Machine-learning estimates, not calculations

- 4H-SiC, B at a C site next to a Mg_Si substitution: estimated HSE06 (remark: shallow levels aren't counted) position of the +1/0 level above the VBM 0.43 eV
- sinoite (Si2N2O), Be on the Si sublattice and the As-on-O substitution on neighbouring sites: estimated HSE06 charge-conserving binding energy for As_O(+2) + Be_Si(+1) → As_O–Be_Si(+3) 5.67 eV
- polar orthorhombic HfO2, As_Hf-C_O pair: ML-predicted HSE06 (remark: shallow levels aren't counted) transition level above valence band (+7/+5) 1.26 eV
- diamond, Fe_i, q = 0: ML-predicted r2SCAN kinetic barrier to long-range diffusion 1.43 eV
- α-Al2O3, complex of a carbon atom at an interstitial site and interstitial iron: ML-estimated HSE06 neutral-state association energy 2.02 eV
- zinc-blende GaAs (F-43m), Ca in place of one Ga atom beside As replacing a Ga atom: ML-HSE06 (remark: shallow levels aren't counted) transition level above valence band (+1/0) 0.79 eV
- tetragonal SrTiO3, complex of Al on the Ti site and La substituting for Ti: estimated HSE06 binding energy for E_F pinned at the host's own trapped hole's level 0.63 eV
- InP (F-43m), C_P bound to a nearest-neighbour P vacancy carrying total charge +2, zinc-blende: surrogate r2SCAN long-range migration barrier 2.24 eV
- rutile SnO2 (P42/mnm), Be at a Sn site paired with Na in place of one Sn atom: estimated HSE06 binding energy for Be_Sn(0) + Na_Sn(0) → Be_Sn–Na_Sn(0) 2.1 eV
- SiO2, F in interstitial configuration in the +1 charge state, α-quartz: surrogate HSE06 migration barrier 1.64 eV
- litharge-type SnO, nearest-neighbour configuration of Ge occupying one Sn site and F at an interstitial site: ML-estimated HSE06 charge-conserving binding energy for Ge_Sn(0) + F_i(+1) → Ge_Sn–F_i(+1) 0.11 eV
- tetragonal ZrO2, O-site N with an adjacent O vacancy carrying total charge +1: ML-estimated r2SCAN migration enthalpy 1.14 eV
- HfZrO4 (Pc), W atom occupying a Zr site beside an In atom occupying a Hf site, an ordered alloy: ML-HSE06 (remark: shallow levels aren't counted) transition level for -4/-5 relative to the VBM 5.48 eV
- 2H-MoS2 (P63/mmc), Cl_S-F_S pair: ML-HSE06 binding energy associated with Cl_S(+1) + F_S(0) → Cl_S–F_S(+1) 0.22 eV
- monoclinic Ga2O3, Mo_Ga substitution beside Al on the Ga site: ML-predicted HSE06 (remark: shallow levels aren't counted) +2/+1 thermodynamic level (from VBM) 2.04 eV
- A-type La2O3, complex of N in place of one O atom and a F atom at an interstitial site: ML-HSE06 binding energy in the neutral charge state 1.71 eV